orthorhombic SrMnCNO6 (space group Imma, orthorhombic) was studied in ML-r²SCAN+U (remark: without LO-TO splitting), where its highest optical phonon frequency at Γ equals 1656 1/cm. ReSe2Cl12 (space group Fdd2) was studied in ML-r²SCAN+rVV10, where its effective mass of a hole (m*_h) equals 13.9 m₀. Within ML-r2SCAN, trigonal Mn7Al3Sn4Ru6 (space group P-3m1, trigonal) is found to have an average linear thermal expansion coefficient at room temperature of 11.8 ppm/°C. Within ML-HSE06, trigonal YBi3Si6O18 (space group P3, trigonal) is found to have a predicted energy gap of 5.03 eV. NiAs2 on InAlP2(001) was studied in ML-r²SCAN with HSE06 band edges (remark: this method failed a lab check), where its barrier height Φ_Bn equals 1.26 eV. hexagonal BeMn3Pt3Y4 (space group P-6m2, hexagonal) was studied in ML-r2SCAN, where its unscreened plasma frequency equals 2.09 eV. Within ML-HSE06+D3, orthorhombic BiSbSeS2 (space group Pnma, orthorhombic) is found to have a predicted energy gap of 1.48 eV. As vacancy in FeAsP (space group Pmn21) was studied in ML-HSE06 (remark: further charges may be stable), where its E(-1/0) - E_VBM equals 0.87 eV. Within ML-r²SCAN with hybrid band edges, 4H-SiC covered by a-Ho0.7Si0.3O1.65 (remark: a learned potential made the glass; this method failed a lab check; 4f levels left out) is found to have a conduction band offset (Ho0.7Si0.3O1.65 minus 4H-SiC) of 1.02 eV. Sn2(PO4)F (space group P-1) was studied in ML-r²SCAN+rVV10, where its predicted energy gap equals 3.07 eV. Within ML-r2SCAN, Cr and Sn on each other's sites in cubic Ni2CrSn (space group Fm-3m, cubic) (charge: 0) is found to have an energy cost of swapping two nearby atoms of 0.98 eV. Within ML-r2SCAN, a (111)-oriented cubic Er3AlN surface (space group Pm-3m, cubic) is found to have a surface energy per unit area of 1.66 J/m^2. rhombohedral K4CdNi3F12 (space group R-3m, rhombohedral) was studied in ML-r²SCAN+U (remark: without LO-TO splitting), where its highest optical phonon frequency at Γ equals 525 1/cm. Within ML-r²SCAN+rVV10, P63/mmc WSe2(0001) on Pnma Ca2GeO4(100) (remark: this method failed a lab check) is found to have a work of separation (WoS) of 0.37 J/m^2. Within ML-HSE06, orthorhombic Cs4SnGe8 (space group Pmn21, orthorhombic) is found to have a high-frequency dielectric constant of 6.84. The neutral oxygen vacancy in monoclinic CaFeGe2O6 (space group C2/c, monoclinic) (O-rich) was studied in ML-r²SCAN+U, where its E_form equals 3.58 eV. tetragonal ScHfC2 (space group P4/mmm, tetragonal) was studied in ML-r²SCAN, quasi-harmonic to first order, where its α_V/3 at room temperature (r2SCAN) equals 6.5 ppm/°C. Within ML-r2SCAN, ZrAs on In2AsP(110) is found to have a specific interface energy γ_i of 0.72 J/m^2. Hf2Se3 (space group C2/m) was studied in ML-r2SCAN, where its ΔE_f equals -1.43 eV per atom. Within ML-r²SCAN+rVV10, monoclinic PdTe2S6 (space group C2/m, monoclinic) is found to have a compression modulus of 28.4 GPa. Within ML-r²SCAN+rVV10, melt-quenched amorphous SnO2-GeO2-ZnO-In2O3 (molar ratio 43.2:32.4:16.2:8.1) (remark: a learned potential made the glass) is found to have a formation energy of -1.72 eV per atom. a (010)-oriented monoclinic ordered AgTe0.5Se0.5S surface (space group Cc, monoclinic) was studied in ML-r²SCAN+rVV10, where its surface energy per unit area equals 0.42 J/m^2. Within ML-r²SCAN+rVV10, Ti2GaN(0001) (P63/mmc) grown on LuS(100) (Fm-3m) (remark: this method failed a lab check) is found to have a work of separation (WoS) of 2.37 J/m^2. Within an ML model of a learned potential, melt-quenched amorphous Ge0.85Mg0.15O1.42N0.29 is found to have a mass per unit volume of 3.62 g/cm^3.